Learned estimates of DFT results for real and hypothetical materials (not calculations):

With ML-HSE06+SOC, we obtain for Al0.3125Ga0.6875As0.0625P0.9375/Hg0.0625Cd0.3125Mg0.625S on Pt(110) (remark: this method failed a lab check) a band offset VBM(Al₀.₃₁₂₅Ga₀.₆₈₇₅As₀.₀₆₂₅P₀.₉₃₇₅) − VBM(Hg₀.₀₆₂₅Cd₀.₃₁₂₅Mg₀.₆₂₅S) of 1.49 eV.